Estimates, from a fitted model

# ML-estimated forbidden gap [eV]; ML-estimated thermal conductivity [W/mK]; ML-estimated Young's modulus [gigapascals]
HfAg2HgS4 (space group Pc, #7) = 1.91, 0.405, 36.0
Ni0.13Cu0.87O = 1.49, 4.29, 118
GdCd3P3 (space group P63/mmc, #194) = 0.93, 2.78, 85
Sm2LiRuO6 = 1.42, 2.25, 153
CsZn3.4Mg0.6P3 = 1.45, 1.55, 75
Cs2PdBr0.2I0.8Cl5 = 1.68, 0.55, 17.1
Sr3Hf3Cd3N8 = 1.85, 2.84, 190
K1.92Cs0.08OsCl4O2 = 2.31, 0.82, 18.8
BaSnH4O6 = 4.15, 1.78, 56
Li2HfSeO6 (space group R3) = 4.29, 3.32, 185
K2MgHg3Te5 = 1.28, 0.329, 25.5
P8H7BrO2Ru = 2.53, 2.20, 26.9
Na0.8CeCu0.2S3 = 1.66, 1.16, 46.2
KHSe = 3.71, 2.05, 17.3
K2MgO2 = 4.31, 2.82, 61
Sr1.9Ca0.1CoGe2O7 = 3.22, 2.04, 90